These calculated values have been blurred a little, so none is exact

Formula; Symmetry; Case; Theory; Remark; Result
Rh; -; vacancy-mediated Zn diffusion on the Rh sublattice; approximate r2SCAN; -; 3D migration energy barrier E_m 1.63 eV
4H-SiC; #186; Sc-Ti pair (Sc_Si–Ti_Si); approximate HSE06; -; (0/-) CTL above the VBM 1.19 eV
cubic Sc₂O₃; #206; F-Zr pair (F_O–Zr_Sc); approximate HSE06; -; pairing energy for neutral defects (positive if bound) 0.42 eV
Ge; Fd-3m; Mo migration by the interstitial mechanism, diamond-cubic, charge +1, unpaired electrons: 1; approximate HSE06; "The search reached its limit of time before it had tried every likely hop, so a lower path is likelier than usual; The program warned of excitonic_instability at the lowest form or on the highest hop, so an electronic state may not be the lowest; If the spin changes on the way, to 3 unpaired electrons, the barrier in r2SCAN could be as low as 0.68 eV; If the spin changes on the way, to 5 unpaired electrons, the barrier in r2SCAN in the smaller cell could be as low as 0.83 eV"; 3D migration energy barrier E_m 1.13 eV